Machine-learning estimates, not calculations

Pnma LaAsTe(001) on P21/c NdS2(100)
functional: ML-predicted r2SCAN+rVV10
work of separation: 1.11 J m⁻²

antifluorite Rh$_{2}$P(110)/α2-Ti$_{3}$Al(0001)
functional: ML-predicted r2SCAN+rVV10
work of separation: 4.33 J m⁻²